Re(0001)/B6O(10-11) interface | ML-r²SCAN+rVV10 with HSE06 band edges (remark: this method failed a lab check) | electron Schottky barrier 1.20 eV
orthorhombic calcium titanium molybdenum phosphide (CaTiMo8P6) (space group #25), (001) surface plane | ML-DFT (LDA) | work function 2.99 eV
(11-1) monoclinic KVTeO5 surface (space group #14) | ML-DFT (r2SCAN) | ionization potential 6.54 eV
SrCa4Mg6Cu2As8 (space group P21/m), As vacancy | ML-DD-RSH-CAM (remark: further charges may be stable) | (+/0) CTL above the VBM 1.18 eV
Sr4In2O7 (space group Cmcm) | ML-hybrid DFT (HSE06) | predicted band gap E_g 2.94 eV
zinc blende-type BP(110) with a TiAl(101) overlayer | ML-r²SCAN+rVV10 with HSE06 band edges | electron Schottky barrier 1.22 eV
rhombohedral intermetallic TmAu3Al7 (space group #167) | ML-DFT (r2SCAN) | ρ(300 K) 16.9 micro-ohm cm
BaTiO3/PbZrxTi1−xO3 (x = 0.25) on PbHfO3(001) | an ML model of a dielectric-dependent hybrid with spin–orbit coupling (remark: this method failed a lab check) | CBM of the second layer relative to the first layer 0.02 eV
ZrPt3–ZnO(0001) interface | ML-r²SCAN with HSE06 band edges (remark: this method failed a lab check) | electron Schottky barrier -0.51 eV
AgTe glass (atomic ratio Ag:Te = 29:71) | ML-r²SCAN+rVV10 (remark: a learned potential made the glass) | material density 6.84 g cm⁻³
Mo(110) on LaInO3(001) (orthorhombic perovskite structure) | ML-r²SCAN+rVV10 with HSE06 band edges | electron Schottky barrier 0.83 eV
monoclinic nickel palladium silicide (NiPd3Si4) (space group #6), (011) surface plane | an ML model of the study of adsorption in HSE06 (starting from r²SCAN's structures) | hybrid-DFT (HSE06) adsorption energy for *H -0.75 eV
tetragonal CuAgGePdN4 (space group #82) | ML-hybrid DFT (HSE06) | predicted band gap E_g 0.00 eV
monoclinic Cr9P7H3O30 (space group #15), 300 K | ML-r²SCAN+U | monoisotopic lattice thermal conductivity 3.16 W m⁻¹ K⁻¹
Na2HP3O9 (space group Pm) | ML-DFT (r2SCAN) | electron effective mass m* 0.56 m₀
monoclinic NbGa7Si2Sb14 (space group #8) | ML-DFT (r2SCAN) | heat of formation -0.04 eV/atom